Crystal; Space group; Functional; Remark; Highest zone-center phonon frequency [cm-1]
Rb9Mn18In5Te9As14; Ccce; ML-HSEsol; without LO-TO splitting; 276
Zn4HfMo2O12; R-3; ML-r2SCAN meta-GGA; without LO-TO splitting; 872
tetragonal Lu2Si2O7; No. 96; ML-r2SCAN meta-GGA; without LO-TO splitting; 1058
tetragonal Zr5AlSn2; No. 140; ML-r2SCAN meta-GGA; without LO-TO splitting; 331
monoclinic AgTi(SO4)2; No. 12; ML-r2SCAN meta-GGA; without LO-TO splitting; 1257
triclinic La4Ti5Se3O24; No. 1; ML-r2SCANh; without LO-TO splitting; 888
RbTlSiHgSe4; P21/c; ML-r2SCAN+rVV10; without LO-TO splitting; 442
orthorhombic GaYS3; No. 62; ML-r2SCAN+rVV10; without LO-TO splitting; 396